Learned estimates of DFT results for materials that may not exist.

ML-DFT-r2SCAN predicts that amorphous Si62Y27Mg11 oxynitride with 31% N (remark: a learned potential made the glass) has a formation energy of -2.54 eV/atom.
ML-r²SCAN0 gives LiLaF4 (Cc) an estimated band gap of 7.71 eV.
ML-DFT-r2SCAN gives LaMgAu4Ga2 (R-3m) an estimated band gap of 0.00 eV.
ML-DFT-HSE06 gives Sr5O(AsO4)3 (P6_3/m) an estimated band gap of 3.39 eV.
ML-DFT-r2SCAN predicts that La5Gd5ZrAl6Pt3 (R3) has a plasma frequency of 1.73 eV.
ML-r²SCAN+rVV10 with HSE06 band edges gives P21/m ZrSe3(001) on P63/m PrBr3(11-20) (remark: 4f levels left out) a valence offset (film less substrate) of 2.12 eV.
ML-r²SCAN+rVV10 gives the Re(0001)/fluorite-structured BaF2(110) interface (remark: this method failed a lab check) a work of separation of 0.49 J/m².
ML-DFT-r2SCAN predicts that the (110) surface of Pd (Fm-3m) has a surface energy of 1.79 J/m².
ML-DFT-r2SCAN gives a film of crystalline Hf3SrN4 on HfO2 (remark: a learned potential made the glass; this method failed a lab check) an effective work function of 3.39 eV.
ML-DFT-r2SCAN gives the neutral oxygen vacancy (V_{O}) in CsAg3O2 (Ibam) (O-rich regime) a formation energy of 2.17 eV.
ML-r²SCAN with HSE06 band edges gives Pd2Ge on ZnO(000-1) (remark: this method failed a lab check) an electron barrier of 0.55 eV.
ML-DFT-HSE06 predicts that the oxygen vacancy (V_{O}) in BaSrMg10O12 (P2_1) (remark: further charges may be stable) has a transition level above valence band (+1/0) of 3.53 eV.
ML-r²SCAN+rVV10 predicts that Y2O3-SiO2-Ta2O5 glass (25.6 mol% Y2O3 and 24.8 mol% Ta2O5, balance SiO2) (remark: a learned potential made the glass) has a formation energy of -3.29 eV/atom.
ML-DFT-HSE06 gives MnInF6 (P-1) an electronic permittivity of 2.39.
ML-r²SCAN+rVV10 gives monolayer GaSe on Td-WTe2 a unrelaxed work of separation of 0.23 J/m².
ML-r²SCAN+rVV10 predicts that P63/mmc K3Sb(10-10) on Fm-3m Fe3Si(100) (remark: this method failed a lab check) has a work of separation of 0.89 J/m².
ML-DFT-HSE06 gives the nitrogen vacancy (V_{N}) in NiC2N3 (Cmcm) (remark: further charges may be stable) a transition level above valence band (+1/0) of 1.32 eV.
ML-HSE06+SOC predicts that the InAs0.1875P0.8125/Al0.5Ga0.5Sb interface on InP(001) (remark: this method failed a lab check) has a hole barrier from the first layer into the second of -0.97 eV.
ML-DFT-r2SCAN predicts that ScGeSe (P4/nmm) has a shear modulus of 50 GPa.
ML-DFT-r2SCAN gives Mg3Se2S (Cc) (at T = 300 K) an isotopically pure lattice thermal conductivity of 13.7 W/(m K).
ML-DFT-r2SCAN predicts that the (10-10) surface of Ti2NiP2 (P63/mmc) has a surface energy of 1.74 J/m².
ML-r²SCAN+rVV10 predicts that SrAs3 (P-42_1m) (at T = 300 K) has an isotopically pure lattice thermal conductivity of 1.26 W/(m K).
ML-r²SCAN+rVV10 with HSE06 band edges predicts that the Pd(111)/rock salt-structured KCl(110) interface has an electron barrier of 3.06 eV.
ML-r²SCAN+rVV10 with HSE06 band edges predicts that iron at the cadmium position (Fe_{Cd}) in CdAlAsSe (R3m) (remark: further charges may be stable) has a transition level above valence band (0/-1) of 2.02 eV.
ML-DFT-r2SCAN predicts that amorphous Ge42Te42Y10Nb6 oxide (remark: a learned potential made the glass) has a static dielectric constant of 13.6.
ML-HSE06+SOC gives the In0.5625Al0.0625Ga0.375As/InAs0.4375P0.5625 interface on InP(001) (remark: this method failed a lab check) a hole barrier from the first layer into the second of 0.14 eV.
ML-r²SCAN with hybrid band edges gives amorphous Si0.6Zr0.4O1.71N0.19 on Si (remark: a learned potential made the glass; this method failed a lab check) an electron barrier of 1.75 eV.
ML-DFT-r2SCAN predicts that Be4Al4SbTeAs3P2 (P-1) (temperature: 300) has a mean lattice thermal conductivity with one isotope of each element at 300 K by the Boltzmann equation in r2SCAN of 42 W/(m K).
ML-r²SCAN+rVV10 predicts that CsAgPO3 (P21/c) has an electron effective mass of 0.96 electron masses.
ML-r²SCAN+rVV10 with HSE06 band edges gives Nb(110) on Sn-ended SrSnO3(010) (orthorhombic perovskite structure) an electron barrier of 0.13 eV.
ML-r²SCAN, from the Fermi surface predicts that La9Y3Al3In3Ag4 (P4mm) has a mean plasma frequency of 2.10 eV.
ML-DFT-r2SCAN gives Ba2Hf7Zn6Ga2Ir7 (C2/m) a shear modulus of 33.2 GPa.